Machine-learned estimates follow: all values approximate what the named method would give, and none is a calculation or measurement. Some random noise has been added.

For a system consisting of interstitial Pd attached to a cluster of three C substituted next to a vacancy in germanium, the surrogate HSE06 attachment energy (one extra neutral interstitial joining a neutral cluster, positive if bound) is about 3.23 eV.
Surrogate r2SCAN puts the segregation energy (dopant energy at the best interface site minus that inside the semiconductor) for one Ni atom in an interstitial position placed at the HfGe-on-Si(001) interface (remark: an idealized interface) at -2.6 eV.
Density functional theory with surrogate HSE06 puts the pair binding energy for substitutional Te on the O site as a nearest neighbour of a single Al interstitial in HfZrO4 (remark: all defects neutral) at -0.7 eV.
Estimated interfacial segregation energy (energy at the preferred interface site, taking the semiconductor interior as zero) for an interstitial Al atom placed at the ScZn-on-Si(001) interface (remark: an idealized interface) (surrogate r2SCAN): -2.9 eV.
Surrogate r2SCAN | a single Au interstitial at the buried interface of Ga-covered Si(110) (remark: an idealized interface) | segregation energy (dopant energy at the best interface site minus that inside the semiconductor) | -2.73 eV
The surrogate r2SCAN prediction for the interfacial work of separation (both surfaces relaxed, impurity retained by the one that binds it more strongly) of TiAl(101) on baddeleyite-type HfO2(-111) with 7.6 atoms of N per square nanometre between them (remark: not checked against measurements) is 1.2 J/m2.
For a pair of adjacent defects in SiGe, ordered as zinc blende (the real alloy is random) comprising an extra Na atom between lattice sites and substitutional O on the Ge site, we find the surrogate HSE06 neutral-state binding energy to be 1.4 eV.
Applied to interstitial vanadium at the plane of contact between Ca2In (relaxed from COD 7222694) and Ge(110) (remark: an idealized interface), surrogate r2SCAN gives the segregation energy (negative when the best interface site is more stable than a site inside the semiconductor) as -1.67 eV.
Within the surrogate HSE06 approximation, the pair binding strength (energy by which the neutral pair lies below its separate neutral constituents) for the nearest-neighbour pair of a vacancy on the Zn sublattice and W occupying one In site in InGaZnO4 (P2/m) takes the value 2.8 eV.
For reference, the surrogate HSE06 defect-pair binding energy for the Ru_i defect immediately neighbouring a single Ag atom replacing B in BAs (F-43m) (remark: all defects neutral) is 2.7 eV.
For W at a site normally held by Si and substitutional Hf on the Si site on neighbouring sites in SiGe, ordered as zinc blende (the real alloy is random), surrogate HSE06 gives the pair dissociation energy (energy needed to split the neutral pair into isolated neutral defects) as 0.9 eV.
